These calculated values have been blurred a little, so none is exact.

Approximate hybrid DFT (HSE06) puts the association energy for neutral defects (energy cost of separating the pair) for N on O's site next to a vacancy of O in β-Ga2O3 (C2/m) at 0.6 eV.
The approximate DFT (r2SCAN) data give the segregation energy from bulk Si for the Si0.75Ge0.25/Si(110) heterostructure with an interfacial Ge or Si atom replaced by Be (1.19 × 10¹⁴ atoms per square centimeter) (remark: the alloy is an ordered stand-in) as -0.29 eV.
Using approximate DFT (r2SCAN), we find that the per-defect segregation energy for a Σ3(112) GB in W with P segregated to the large-volume substitutional site is about -1.03 eV.
Result for LaH2 on AlN(0001) (remark: this method failed its lab check), approximate r2SCAN with HSE06 band edges level, p-type Schottky barrier: about 4.8 eV.
In the approximate r2SCAN+rVV10 with HSE06 band edges description of monolayer WSSe (S side down) supported on TaN (100) (remark: this method failed a lab check: a barrier's change between two contacts, against spectra), the p-type Schottky barrier is about 1.73 eV.
The segregation energy from bulk Ge that approximate DFT (r2SCAN) assigns to the Cl interstitial at the interface between the Ge layer and the underlying Si0.25Ge0.75(001) (1.59 × 10¹⁴ atoms per square centimeter) (remark: another sort of site lies lower; the alloy is an ordered stand-in) is -0.17 eV.
Within approximate hybrid DFT (HSE06), the association energy for neutral defects (energy cost of separating the pair) for a defect pair of a missing carbon atom and gallium replacing silicon in 4H-SiC (No. 186) comes to 3.09 eV.
What does approximate hybrid DFT (HSE06) give for the segregation energy from bulk InP of Fe in place of Ga or In at the interface of In0.5Ga0.5As on InP(001) (1.43×10¹⁴ per cm²)? 0.0 eV.
With exchange and correlation described by approximate hybrid DFT (HSE06), the segregation energy from bulk In0.25Ga0.75As for the Te-on-As substitutional defect at the interface of In0.25Ga0.75As on (001)-oriented GaAs (1.56 × 10¹⁴ atoms per square centimeter) is about 0.0 eV.
The approximate DFT (r2SCAN) E_m (3D, upper bound) for lanthanum diffusing interstitially in zircon-type HfSiO4 (triply positive) is about 2.34 eV.
When Al0.75Ga0.25N/In0.1875Al0.8125N on GaN(0001) is treated with approximate HSE06 with spin–orbit coupling, the band offset CBM(In0.1875Al0.8125N) − CBM(Al0.75Ga0.25N) is -0.63 eV.
The approximate hybrid DFT (HSE06) functional places the metastable (-/0) defect level below the bottom of the conduction band for Ca on Hf's site in monoclinic HfO2 (P21/c) (remark: the host may rearrange around Ca_Hf(0)) at 4.18 eV.
In the case of a defect pair of silicon replacing hafnium and scandium replacing hafnium in o-HfO2 (No. 29) (remark: the host may rearrange around Sc_Hf–Si_Hf(+2); the host may rearrange around Sc_Hf(+1)), the association energy for Sc(Hf)^{+} + Si(Hf)^{+} ⇌ (Sc(Hf)–Si(Hf))^{2+} (energy cost of separating the pair) from approximate hybrid DFT (HSE06) is 0.6 eV.
For a system consisting of a defect pair of hydrogen in an interstitial position and carbon replacing oxygen in alpha-quartz SiO2 (No. 154), the approximate hybrid DFT (HSE06) (-/0) defect level above the top of the valence band is 5.00 eV.
